Estimates only: a machine-learned model predicted what each named method would give, and no value below is a calculation or measurement. Some random noise has been added.

The table lists the ML-r2SCAN segregation energy per dopant atom for one Ta atom in an interstitial position at the plane of contact between Zr5Ge3 (Mn5Si3 type) and Ge(111) (remark: an idealized interface) as -3.6 eV.
Here the segregation energy per dopant atom for the ScPt (relaxed from COD 1523662)/SiGe(001) heterointerface hosting a single Zr interstitial (remark: an idealized interface) is given by ML-r2SCAN as -1.50 eV.
Q: What is the ML-HSE06 defect-pair binding energy (all species neutral, positive for attraction) for a pair of adjacent defects in silicon comprising an interstitial Mn atom and C on a host lattice site? A: 0.7 eV.
The minimum segregation energy (interface minus semiconductor interior, at the most favourable site) for the Sb-on-Si substitution at the interface between Y2Au (relaxed from COD 2018284) and SiGe(001) (remark: an idealized interface), according to ML-r2SCAN, is -0.6 eV.
Based on ML-r2SCAN, the best-site segregation energy for a single Co interstitial at the plane of contact between TaIr3 and Si(110) (remark: an idealized interface) is estimated at -1.5 eV.
For the nearest-neighbour configuration of Cr substituting for Ge and one Mn atom in place of a host Ge atom in Ge (Fd-3m), the pair dissociation energy (energy needed to split the neutral pair into isolated neutral defects) expected from ML-HSE06 is 2.1 eV.
In this work, the neutral-pair binding energy (positive when the pair is more stable than its separate neutral parts) for the first-neighbour pair formed by an extra Hf atom on the monolayer and one O atom adsorbed on the sheet in monolayer MoS2 at the ML-HSE06 level is 3.47 eV.
System: the Cr interstitial added to a vacancy with three Te on neighbouring lattice sites in Ge (Fd-3m); functional: ML-HSE06; attachment energy (one extra neutral interstitial joining a neutral cluster, positive if bound): 1.61 eV.
In this work, the interfacial work of separation (both surfaces relaxed, impurity retained by the one that binds it more strongly) for the Au(111)-on-CuAl2-type Ta2Si(112) interface carrying 1/3 ML of N (remark: not checked against measurements) at the ML-r2SCAN level is 1.71 J/m².
The association energy (energy released on pairing, with all species neutral) for SiGe, ordered as zinc blende (the real alloy is random) with Cu substituting for Ge sitting right next to Bi on the Si sublattice, according to ML-HSE06, is 1.8 eV.
For reference, the ML-HSE06 pair binding strength (energy by which the neutral pair lies below its separate neutral constituents) for substitutional B on the Ge site next to interstitial Ni in Ge is 1.16 eV.
We report the ML-HSE06 pair binding energy (neutral charge states, negative if unbound) for a single W adatom directly beside substitutional Sb on the Te site in monolayer MoTe2 as 1.8 eV.
The ML-HSE06 prediction for the association energy (energy released on pairing, with all species neutral) of the first-neighbour pair formed by the As-on-Mo substitution and a vacant S site in monolayer MoS2 is 2.55 eV.
The value we adopt for the ML-r2SCAN dopant segregation energy (best interface site relative to the semiconductor interior, negative if the interface is preferred) of an interstitial O atom at the boundary between Si(001) and a film of Gd (remark: an idealized interface) is about -1.56 eV.
[ML-r2SCAN] The interface segregation energy (lowest-energy interface site minus semiconductor bulk site) for an extra Mo atom between lattice sites at the buried interface of VPt (relaxed from COD 1538690)-covered SiGe(110) (remark: an idealized interface) is -2.28 eV.
